These calculated values have been blurred a little, so none is exact

[approximate HSE06] hexagonal La2O3 [P-3m1], silicon on the lanthanum site next to a vacancy on the lanthanum site (remark: the host may rearrange around Si_La–v_La(+1); Si_La–v_La can rearrange into a lower defect): transition level below conduction band (+1/-2) = 3.74 eV
[approximate HSE06] α-quartz SiO2 [P3221], Sn at a site normally held by Si adjacent to substitutional Mg on the Si site (remark: the host may rearrange around Mg_Si–Sn_Si(+2); the host may rearrange around Mg_Si–Sn_Si(0)): +2/0 transition level relative to the CBM (downward) = 7.52 eV